Learned estimates of DFT results for materials that may not exist

With ML-r2SCAN, we obtain for a (111)-oriented Ni₃Pb surface in Pm3̄m, No. 221 a ΔE_H* (r2SCAN) of -0.92 eV. With ML-RPBE, we obtain for a (131)-oriented Rh₂HgPt₃ surface in Cmmm, No. 65 a N adsorption energy (RPBE) of 0.12 eV. With ML-RPBE, we obtain for a (011̄5)-oriented Fe₂Rh₂Al surface in R3̄m, No. 166 an O adsorption energy (RPBE) of -0.33 eV. With an ML model of the study of adsorption in HSE06+D4 (starting from r²SCAN's structures), we obtain for a (001)-oriented Ba₆Zn₅Ni₃Au₁₀ surface in P1, No. 1 a ΔE_ads(H₂O) at the HSE06-D4 level of -0.77 eV. Calculations on the (0001) surface of Na2LiTaNb2O6 in P-6m2 with ML-r2SCAN yield a ΔE_H₂O* (r2SCAN) of -0.97 eV. Calculations on a (101̄0)-oriented PdSe surface in P6₃/mmc, No. 194 with ML-RPBE yield a H adsorption energy (RPBE) of 0.17 eV. Calculations on a (121)-oriented CuNiP₂O₇ surface in P1̄, No. 2 with an ML model of the study of adsorption in HSE06+D4 (starting from r²SCAN's structures) yield a ΔE_ads(NH₃) at the HSE06-D4 level of -1.55 eV. With an ML model of the study of adsorption in HSE06+D4 (starting from r²SCAN's structures), we obtain for the (103) surface of Mg3Ag2Ga in P4/mmm an O adsorption energy (HSE06+D4) of -1.23 eV. With ML-r2SCAN, we obtain for a (001)-oriented VTcN₄H₄ surface in Pm, No. 6 a ΔE_CO* (r2SCAN) of -0.53 eV. Calculations on the (102) surface of NiSnP in P21/c with ML-r2SCAN yield a ΔE_H₂O* (r2SCAN) of -0.39 eV. Calculations on a (001)-oriented Zr₃Nb₂N₆ surface in I4/mmm, No. 139 with ML-RPBE yield a H adsorption energy (RPBE) of 0.03 eV. Calculations on a (101̄1)-oriented Cu₃Se₂ surface in R32, No. 155 with an ML model of the study of adsorption in HSE06 (starting from r²SCAN's structures) yield a HSE06 ΔE_ads(C) of 4.39 eV.